Machine-learning estimates for possibly hypothetical materials (not first-principles results):

Dy$_{2}$O$_{2}$Te (space group I4/mmm, no. 139), antisite O on the Dy sublattice ($\mathrm{O_{Dy}}$) by ML-DD-RSH-CAM (remark: further charges may be stable; 4f levels left out) => transition level above valence band (0/-1) 0.44 eV
SnNiHf (space group F$\bar{4}$3m, no. 216), Sn-site Nb ($\mathrm{Nb_{Sn}}$) by ML-HSE06 (remark: further charges may be stable) => transition level above valence band (0/-1) 0.39 eV
Y2TiO5 (space group Pnma), Y vacancy by ML-HSE06 (remark: further charges may be stable) => transition level above valence band (0/-1) 1.45 eV
BeSe (space group P63mc), Ag on Be's site by ML-r2SCAN with HSE06 band edges (remark: further charges may be stable) => transition level above valence band (0/-1) 0.90 eV
Pb$_{2}$NbO$_{8}$Te$_{2}$Br (space group P2$_{1}$, no. 4), antisite O on the Br sublattice ($\mathrm{O_{Br}}$) by ML-HSE06 (remark: further charges may be stable) => transition level above valence band (0/-1) 0.98 eV
V$_{2}$Ca$_{2}$O$_{7}$ (space group P2$_{1}$/c, no. 14), vanadium interstitial by ML-HSE06 (remark: further charges may be stable) => transition level above valence band (0/-1) 3.98 eV
Mg3TeO6 (space group R-3), N on O's site by ML-HSE06 (remark: further charges may be stable) => transition level above valence band (0/-1) 2.66 eV
GeO$_{2}$ (space group I$\bar{4}$2d, no. 122), antisite O on the Ge sublattice ($\mathrm{O_{Ge}}$) by ML-HSE06 (remark: further charges may be stable) => transition level above valence band (0/-1) 3.63 eV
CdP$_{2}$ (space group P4$_{3}$2$_{1}$2, no. 96), P-site Si ($\mathrm{Si_{P}}$) by ML-DD-RSH-CAM (remark: further charges may be stable) => transition level above valence band (0/-1) 0.78 eV
In$_{4}$As$_{3}$P (space group P$\bar{4}$3m, no. 215), As interstitial ($\mathrm{As_{i}}$) by ML-HSE06 (remark: further charges may be stable) => transition level above valence band (0/-1) 0.90 eV
Cd$_{3}$Zn$_{2}$TeS$_{4}$ (space group I$\bar{4}$m2, no. 119), S-site Br ($\mathrm{Br_{S}}$) by ML-DD-RSH-CAM (remark: further charges may be stable) => transition level above valence band (0/-1) 2.16 eV
BeTe (space group P6$_{3}$mc, no. 186), Te-site N ($\mathrm{N_{Te}}$) by ML-HSE06 (remark: further charges may be stable) => transition level above valence band (0/-1) 0.08 eV
WSrBa$_{2}$O$_{6}$ (space group C2/m, no. 12), W-site Ta ($\mathrm{Ta_{W}}$) by ML-r2SCAN with HSE06 band edges (remark: further charges may be stable) => transition level above valence band (0/-1) 1.20 eV
Th$_{3}$Cu$_{2}$S$_{7}$ (space group P1, no. 1), Th-site Mg ($\mathrm{Mg_{Th}}$) by ML-HSE06 (remark: further charges may be stable) => transition level above valence band (0/-1) 0.25 eV
SiSe2 (space group P21/c), As on Se's site by ML-r2SCAN+rVV10 with HSE06 band edges (remark: further charges may be stable) => transition level above valence band (0/-1) 1.71 eV
SrAg2GeS4 (space group Ama2), Sr vacancy by ML-HSE06 (remark: further charges may be stable) => transition level above valence band (0/-1) 0.12 eV